# Learned estimates of DFT results for possibly hypothetical materials

largely disordered LuY on a-HfO₂, interfacial oxygen 4.5 nm⁻² by ML-r2SCAN meta-GGA (remark: a learned potential made the glass; this method failed a lab check) -> metal gate effective work function 3.36 eV
Ca₃Ru on a-ZrO₂ by ML-r2SCAN meta-GGA (remark: a learned potential made the glass; this method failed a lab check) -> metal gate effective work function 3.55 eV
crystalline Zr₃SbN₄ on a-Al₂O₃ by ML-r2SCAN meta-GGA (remark: a learned potential made the glass; this method failed a lab check) -> metal gate effective work function 3.87 eV
Co₃Hf on a-HfSiO₄ by ML-r2SCAN meta-GGA (remark: a learned potential made the glass; this method failed a lab check) -> metal gate effective work function 4.16 eV
crystalline Ta₃MoN₄ on a-ZrO₂, interfacial oxygen 4.5 nm⁻² by ML-r2SCAN meta-GGA (remark: a learned potential made the glass; this method failed a lab check) -> metal gate effective work function 4.52 eV
crystalline Mo₃TiN₄ on a-SiO₂ by ML-r2SCAN meta-GGA (remark: a learned potential made the glass; this method failed a lab check) -> metal gate effective work function 3.70 eV
crystalline PtCa on a-HfO₂, interfacial oxygen 7 nm⁻² by ML-r2SCAN meta-GGA (remark: a learned potential made the glass; this method failed a lab check) -> metal gate effective work function 4.16 eV
crystalline W₃Al on a-HfO₂, interfacial oxygen 7 nm⁻² by ML-r2SCAN meta-GGA (remark: a learned potential made the glass; this method failed a lab check) -> metal gate effective work function 4.13 eV
crystalline Be₃TiN₄ on a-ZrO₂, interfacial oxygen 7 nm⁻² by ML-r2SCAN meta-GGA (remark: a learned potential made the glass; this method failed a lab check) -> metal gate effective work function 4.68 eV
crystalline Ag₃Ca on a-ZrO₂, interfacial oxygen 7 nm⁻² by ML-r2SCAN meta-GGA (remark: a learned potential made the glass; this method failed a lab check) -> metal gate effective work function 4.65 eV
Ir₃Ag on a-ZrO₂ by ML-r2SCAN meta-GGA (remark: a learned potential made the glass; this method failed a lab check) -> metal gate effective work function 4.41 eV
crystalline Ti₃AlC₄ on a-ZrO₂, interfacial oxygen 7 nm⁻² by ML-r2SCAN meta-GGA (remark: a learned potential made the glass; this method failed a lab check) -> metal gate effective work function 3.93 eV
Hf₃Re on a-HfSiO₄ by ML-r2SCAN meta-GGA (remark: a learned potential made the glass; this method failed a lab check) -> metal gate effective work function 3.90 eV
largely disordered Ca3Ba on amorphous HfO2 by ML-r2SCAN meta-GGA (remark: a learned potential made the glass; this method failed a lab check) -> metal gate effective work function 3.24 eV
La₃Cd on a-HfSiO₄ by ML-r2SCAN meta-GGA (remark: a learned potential made the glass; this method failed a lab check) -> metal gate effective work function 3.68 eV
Os₃Ru on a-HfO₂ by ML-r2SCAN meta-GGA (remark: a learned potential made the glass; this method failed a lab check) -> metal gate effective work function 4.38 eV
Y₃Bi on a-ZrO₂, interfacial oxygen 7 nm⁻² by ML-r2SCAN meta-GGA (remark: a learned potential made the glass; this method failed a lab check) -> metal gate effective work function 3.49 eV
crystalline Mo₃ScN₄ on a-ZrO₂ by ML-r2SCAN meta-GGA (remark: a learned potential made the glass; this method failed a lab check) -> metal gate effective work function 3.72 eV
PtSi3 on amorphous ZrO2 by ML-r2SCAN meta-GGA (remark: a learned potential made the glass; this method failed a lab check) -> metal gate effective work function 3.87 eV
Cu on a-SiO₂ by ML-r2SCAN meta-GGA (remark: a learned potential made the glass; this method failed a lab check) -> metal gate effective work function 4.12 eV
BiOs on amorphous HfO2 with 7 O/nm² between them by ML-r2SCAN meta-GGA (remark: a learned potential made the glass; this method failed a lab check) -> metal gate effective work function 4.89 eV
BaW on a-ZrO₂ by ML-r2SCAN meta-GGA (remark: a learned potential made the glass; this method failed a lab check) -> metal gate effective work function 3.55 eV
IrCa on a-ZrO₂ by ML-r2SCAN meta-GGA (remark: a learned potential made the glass; this method failed a lab check) -> metal gate effective work function 3.59 eV
Hf₃V on a-HfO₂ by ML-r2SCAN meta-GGA (remark: a learned potential made the glass; this method failed a lab check) -> metal gate effective work function 3.53 eV
Ir₃Ta on a-HfO₂ by ML-r2SCAN meta-GGA (remark: a learned potential made the glass; this method failed a lab check) -> metal gate effective work function 4.41 eV
Ti3Hf on amorphous HfSiO4 by ML-r2SCAN meta-GGA (remark: a learned potential made the glass; this method failed a lab check) -> metal gate effective work function 3.94 eV
Ta₃Sc on a-Al₂O₃ by ML-r2SCAN meta-GGA (remark: a learned potential made the glass; this method failed a lab check) -> metal gate effective work function 3.58 eV
crystalline MoWN₂ on a-SiO₂ by ML-r2SCAN meta-GGA (remark: a learned potential made the glass; this method failed a lab check) -> metal gate effective work function 4.44 eV
RhSr on a-Al₂O₃ by ML-r2SCAN meta-GGA (remark: a learned potential made the glass; this method failed a lab check) -> metal gate effective work function 3.29 eV
crystalline Y3AlN4 on amorphous Al2O3 with 7 O/nm² between them by ML-r2SCAN meta-GGA (remark: a learned potential made the glass; this method failed a lab check) -> metal gate effective work function 4.34 eV
IrV on a-HfO₂ by ML-r2SCAN meta-GGA (remark: a learned potential made the glass; this method failed a lab check) -> metal gate effective work function 4.17 eV
crystalline Al₃ScN₄ on a-Al₂O₃ by ML-r2SCAN meta-GGA (remark: a learned potential made the glass; this method failed a lab check) -> metal gate effective work function 3.66 eV